the Pd(ClO3)2 (100) surface (space group #14) (from the bulk band edges) was studied in ML-HSE06 hybrid DFT, where its VBM depth below vacuum equals 8.42 eV.
Within ML-r2SCAN meta-GGA, a (100) slab of CaO2 (calcium dioxide) (space group #87) is found to have a VBM depth below vacuum of 4.94 eV.
Ta4PtSn2 (space group #139) was studied in ML-r2SCAN meta-GGA, where its formation energy equals -0.18 eV per atom.
Within ML-r²SCAN+rVV10 with HSE06 band edges, monolayer InSe on TiSe2 (remark: this method failed a lab check) is found to have an electron Schottky barrier of 1.34 eV.
Within an ML model of the study of adsorption in HSE06+D4 (starting from r²SCAN's structures), the SrLa3MgAlO8 (001) surface (space group #38) is found to have a hydrogen adsorption energy E_ads at the HSE06-D4 level of 0.58 eV.
melt-quenched amorphous (SiO2)0.824(Ta2O5)0.176 was studied in ML-r²SCAN+rVV10 (remark: a learned potential made the glass), where its formation energy equals -2.98 eV per atom.
Te-site S in MoTe2 (molybdenum(IV) telluride) (space group #194) was studied in ML-r²SCAN+rVV10 with HSE06 band edges (remark: further charges may be stable), where its acceptor ionization energy (-/0) equals 1.37 eV.
1L-PdSe2 supported on TaC(100) was studied in ML-r²SCAN+rVV10, where its unrelaxed interfacial cleavage energy equals 1.49 J/m².